Predictions of a model fitted to DFT for real and hypothetical materials

ML-LDA predicts that the (110) surface of Ta3Ru (space group Cmcm) has a work function of 4.33 eV.